Surrogate-model predictions

| Formula | Space group | Case | Method | Remark | Result |
|---|---|---|---|---|---|
| fluorite CaF2 | - | Mg on the Ca site paired with a C interstitial | surrogate HSE06 | shallow levels aren't counted | thermodynamic +4/+2 level above the valence band 2.7 eV |
| HfZrO4 | Pc | C on Zr's site next to P on O's site, an ordered alloy | ML-HSE06 | shallow levels aren't counted | +7/+5 thermodynamic level (from VBM) 1.24 eV |
| zincblende Si0.5Ge0.5 | - | vanadium dopant on a germanium site next to a gallium dopant on a silicon site, ordered mixed crystal | estimated DFT-HSE06 | - | complex binding energy (neutral defects, energy cost of separating the pair) 1.64 eV |
| YF3 | - | Ge_int with charge +4, orthorhombic | ML-predicted HSE06 | - | migration barrier 2.09 eV |
| cubic BN | - | F_N-Ga_B pair | ML-estimated HSE06 | shallow levels aren't counted | thermodynamic +1/0 level above the valence band 3.57 eV |
| wurtzite AlN | P63mc | vacancy of N next to interstitial Fe | estimated HSE06 | - | E_B (neutral) 1.89 eV |
| B4 ZnO | - | one La atom in place of a host Zn atom as a nearest neighbour of substitutional Ge on the Zn site | ML-HSE06 | - | binding energy in the neutral charge state 0.2 eV |
| θ-Al2O3 | - | Ru in interstitial configuration carrying total charge +4 | estimated r2SCAN | - | activation energy for migration 1.64 eV |
| CuAu-type InGaAs2 | - | vacancy on the Ga site beside Fe substituting for In, an ordered alloy | surrogate HSE06 | - | binding energy (positive if they attract) (Fe_In(0) + v_Ga(-1) → Fe_In–v_Ga(-1)) 0.19 eV |
| β-Si3N4 | - | nearest-neighbour pair of the N vacancy and La on the Si sublattice | ML-predicted HSE06 | - | stabilization energy of the pair in La_Si(+1) + v_N(+1) → La_Si–v_N(+2) 4.32 eV |
| hexagonal La2O3 | - | complex of a Be_La substitution and Hf substituting for La | surrogate HSE06 | - | energy gain upon Be_La(+1) + Hf_La(+1) → Be_La–Hf_La(+2) 0.43 eV |
| monoclinic ZrO2 | - | C on O's site next to Te on O's site | ML-predicted HSE06 | - | binding energy in the neutral charge state 1.93 eV |
| 4H-SiC | - | As on Si's site next to S on C's site | ML-estimated HSE06 | shallow levels aren't counted | ε(+3/+2) referenced to the valence band edge 1.29 eV |
| HfO2 | Pca21 | complex of an Al_Hf substitution and Cd substituting for Hf | ML-predicted HSE06 | - | binding energy associated with Al_Hf(-1) + Cd_Hf(0) → Al_Hf–Cd_Hf(-1) 1.13 eV |
| Y2O3 | Ia-3 | vacancy-mediated As diffusion, bixbyite, on O's site, paired with a vacancy of O, charge +3 | ML-estimated r2SCAN | - | migration barrier 2.07 eV |
| β-Ga2O3 | - | one W atom in place of a host Ga atom and F on the O sublattice side by side | ML-estimated HSE06 | - | neutral-state association energy 0.08 eV |